Neural-network predictions for real and hypothetical materials (not simulated directly)

Task: estimate the ML-r2SCAN+U and PBEsol+U result for PrTlO3 in Pm.
Answer: ε(0) 22.5

Q: What does ML-r2SCAN+U and HSE06 give for LiGdMo2O8 in P2/c?
A: The ε(0) is 14.4.

Q: What does ML-r2SCAN and HSE06 give for Zr8Ti4N6O15 in P-421m?
A: The ε(0) is 49.7.

Task: estimate the ML-r2SCAN result for Sn2Bi8Te7S7 in Pbcn.
Answer: ε(0) 100